Properties predicted by machine learning (not calculations)

compound & functional & unrelaxed W_sep [J/m2] \\
\hline
monolayer SnS2 on PdTe2 & ML-r2SCAN+rVV10 & 0.24 \\
monolayer WSSe (Se side down) on TiN(100) & ML-r2SCAN+rVV10 & 0.55 \\
monolayer MoTe2 on 1T-TaSe2 & ML-r2SCAN+rVV10 & 0.33 \\
single-layer GaSe supported on Cd(10-10) & ML-r2SCAN+rVV10 & 0.30 \\
monolayer SnO on Pd(100) & ML-r2SCAN+rVV10 & 2.52 \\
single-layer HfS2 supported on CuZn(110) & ML-r2SCAN+rVV10 & 0.50 \\
single-layer InSe supported on Zn(0001) & ML-r2SCAN+rVV10 & 0.35 \\
single-layer SnS2 supported on Al(100) & ML-r2SCAN+rVV10 & 7.55 \\